The numbers that follow are not calculations or measurements: all are machine-learned estimates of what the specified method would give. Some random noise has been added.

The table lists the ML-predicted hybrid DFT (HSE06) binding energy (energy released when two neutral defects form a neutral pair) for the nearest-neighbour configuration of As at a site normally held by S and Pt substituting for Mo in 1L-MoS2 as 1.1 eV.
In the ML-predicted hybrid DFT (HSE06) description of a complex of an Ag atom occupying a N lattice site and a Sc atom occupying a N lattice site in sinoite (disilicon dinitride oxide), the pair binding energy (positive = bound) for neutral pair from neutral constituents is about 1.30 eV.
Applied to a Bi–As defect pair (BiO–AsMg) in B1 magnesium oxide, ML-predicted hybrid DFT (HSE06) gives the Eb for neutral defects (> 0 is attractive) as about 5.1 eV.
At the ML-predicted hybrid DFT (HSE06) level, the binding energy for neutral pair from neutral constituents (> 0 is attractive) for the cadmium-tantalum pair (Cd_Zn–Ta_i) in zinc monoxide (ZnO) is about 0.7 eV.
According to ML-predicted hybrid DFT (HSE06), the binding energy Eb (neutral defects, isolated defects minus complex) for Cu on Y's site next to Ti on Y's site in cubic Y2O3 (Ia-3) equals 4.2 eV.
We consider Ba on Si's site next to C on N's site in beta-Si3N4 (P63/m), for which the ML-predicted hybrid DFT (HSE06) complex binding energy (neutral defects, > 0 is attractive) is 0.7 eV.
For a vacancy of Zr next to interstitial Ni in monoclinic ZrO2 (P21/c), ML-predicted hybrid DFT (HSE06) gives the binding energy (positive if they attract) (between neutral defects) as 7.4 eV.
ML-predicted hybrid DFT (HSE06) complex binding energy for neutral defects (> 0 is attractive) for fluorine substituting for oxygen paired with iron in an interstitial position in wurtzite BeO (P6<sub>3</sub>mc, hexagonal): 0.4 eV.
